Values estimated by a neural network for known or invented materials (not simulated directly):

- Pd$_{3}$Co$_{6}$B in P6$_{3}$/mmc: ML-r²SCAN shear elastic modulus 64 GPa
- Y$_{3}$LaSe$_{6}$ in P2$_{1}$/m: ML-r2SCAN+rVV10 shear elastic modulus 30 GPa
- C$_{15}$H$_{11}$BrO$_{3}$S in P-1: ML-r²SCAN shear elastic modulus 4.6 GPa
- Hf21Zr3Co14B32 in Imm2: ML-r²SCAN shear elastic modulus 167 GPa